Estimates, from a fitted model

Columns: ML-estimated Debye temperature θ_D [K]; ML-estimated bulk modulus [GPa]; ML-estimated elastic modulus [GPa]
BaGeRh: 180, 34, 52
PtPb2: 150, 80, 63
orthorhombic Fe₀.₇Os₀.₃Sb₂ (Pnnm): 340, 100, 185
Os₃Si₇: 480, 220, 296
BaSi₃Rh: 350, 90, 131
Cr2.5Au2.5 (I4/m): 270, 140, 149
Li₃Ni: 320, 31, 29.5
Al0.92Sn0.08Sb (F-43m): 280, 55, 71
CaCoSn: 280, 53, 81
AsAu₂: 170, 110, 64
Cu8SnS6: 270, 72, 67
Sn₀.₂₁Te₀.₃Pb₀.₇Se₀.₇₉: 170, 43, 56
TaNi2Sn: 220, 170, 133
Nb₀.₃C₀.₉₆₄S₀.₇: 290, 26, 48.8
Hf₀.₆Au₀.₄: 250, 150, 169
Ru₀.₉₇Co₀.₀₃Ge: 380, 180, 213